Estimated by a model fitted to DFT

* PaN(100)/Ta2C(0001) interface: ML-predicted r2SCAN+rVV10 work of separation 2.8 J/m²
* Cd(10-10)/NbTe4(110) interface: ML-predicted r2SCAN+rVV10 work of separation 0.6 J/m²
* Y(0001) deposited on brookite-structured TiO2(001): ML-predicted r2SCAN+rVV10 (remark: this method failed a lab check: a work of adhesion's change between two substrates) work of separation 2.8 J/m²
* Pm-3n V3Si(111) on Fm-3m CoSi2(111): ML-predicted r2SCAN+rVV10 work of separation 5 J/m²
* CrO2(110)/HgCdO2(11-1) interface: ML-predicted r2SCAN+rVV10 (remark: this method failed a lab check: work of separation) work of separation 1.2 J/m²
* TaP(001)/ScAs(100) interface: ML-predicted r2SCAN+rVV10 work of separation 2.7 J/m²
* Pd(100)/A15 W(100) interface: ML-predicted r2SCAN+rVV10 work of separation 5.3 J/m²
* Mg(0001) deposited on BaO-ended BaSnO3(001): ML-predicted r2SCAN+rVV10 (remark: this method failed a lab check: a work of adhesion's change between two substrates) work of separation 0.7 J/m²